Approximate values from a learned model for possibly hypothetical materials (not simulated directly).

| compound | functional | remark | electron barrier from the first layer into the second [eV] |
|---|---|---|---|
| GaAs0.6875Sb0.3125/In0.875Al0.125As0.1875P0.8125 heterojunction (substrate: GaSb(001)) | ML-HSE06 with spin–orbit coupling | this method failed a lab check | 0.2 |
| In0.5Al0.5P/In0.375Ga0.625P heterojunction (substrate: GaAs(001)) | ML-HSE06 with spin–orbit coupling | this method failed a lab check | 0.1 |
| AlAs0.0625Sb0.9375/Al0.4375Ga0.5625As0.3125Sb0.6875 on InP(001) | ML-HSE06 with spin–orbit coupling | this method failed a lab check | 0.1 |
| GaAs0.5625P0.4375/AlAs heterojunction (substrate: GaSb(001)) | ML-HSE06 with spin–orbit coupling | this method failed a lab check | 0.4 |